Wherever a method is named below, the value is a machine-learned estimate of what it would give, not a calculation or measurement. Some random noise has been added.

The segregation energy (minimum dopant energy over interface sites minus its energy within the semiconductor) for alpha-FeSi2 on Si (001) with tin on the Si sublattice at the interface (remark: an idealized interface), according to ML-DFT (r2SCAN), is -0.9 eV.
The dopant segregation energy (positive if the dopant prefers the semiconductor interior to every interface site) obtained with ML-DFT (r2SCAN) for a single molybdenum interstitial at the boundary between Ge (110) and a film of Ru (remark: an idealized interface) is -3.75 eV.
Based on ML-r2SCAN+rVV10, the work of separation (relaxed separated slabs minus the joined interface, per unit area, with the impurity on its preferred side) for a layer of Ga (010) on a substrate of ZrO2 (110) (polar orthorhombic hafnia type) with sulfur impurities at 3.6e14 cm⁻² sandwiched between them (remark: this method failed a lab check: a work of adhesion's change between two substrates) is estimated at 1.08 J/m².
This section concerns molybdenum at an interstitial site at the plane of contact between ReSi and Si (111) (remark: an idealized interface), whose best-site segregation energy in ML-DFT (r2SCAN) is -2.2 eV.
The ML-DFT (r2SCAN) data give the film-substrate work of separation (including relaxation, with the impurity remaining on the surface where it is more stable) for a film of CuZn (110) on CuAl2-type Ni2B (101) with 4.2 atoms of oxygen per square nanometre at the interface (remark: not checked against measurements) as 2.0 J/m².
ML-DFT (r2SCAN) puts the relaxed work of adhesion for Pt (001) bonded to thortveitite-type Y2Si2O7 (110) with fluorine at an areal density of 7.6 nm^-2 in between (remark: not checked against measurements) at 0.9 J/m².
The ML-DFT (r2SCAN) number for the relaxed interfacial work of separation of the Sn (100)/wurtzite-type ZnO (10-10) interface with a sheet density of 2.6e14 chromium atoms per cm² (remark: not checked against measurements) is 1.07 J/m².
The value we adopt for the ML-r2SCAN+rVV10 interfacial work of separation of CuAu (101) on rock salt-type NaF (001) with 8.0 atoms of hydrogen per square nanometre trapped beneath the film (remark: this method failed a lab check: a work of adhesion's change between two substrates) is 0.30 J/m².
The value we adopt for the ML-DFT (r2SCAN) interfacial dopant segregation energy of the zinc-on-Si substitution at the interface between GdSi2 and Si (110) (remark: an idealized interface) is -2.5 eV.
The value we adopt for the ML-hybrid DFT (HSE06) complex binding energy (neutral pair from neutral constituents, energy released on pairing) of Br on Si's site next to interstitial Ag in diamond cubic Si (Fd-3m) is about 1.58 eV.
ML-hybrid DFT (HSE06) stepwise interstitial binding energy for interstitial gold attached to a cluster of three In substituted next to a vacancy in diamond cubic Si (Fd3̄m, cubic) (remark: all defects neutral): about 3.1 eV.
The ML-r2SCAN+rVV10 functional places the work of adhesion (energy per area to part the interface into relaxed surfaces, leaving the impurity where the energy is lower) for Mo (110) in contact with β-YF3-type YF3 (010) across an interface containing fluorine at a coverage of 0.42 ML (remark: this method failed a lab check: a work of adhesion's change between two substrates) at 0.9 J/m².
For the phosphorus–chromium complex (P_{Ge}–Cr_{i}) in zincblende Si0.5Ge0.5 (chemically ordered alloy), ML-hybrid DFT (HSE06) gives the pair binding energy (energy cost of separating the pair) for neutral defects as 0.72 eV.
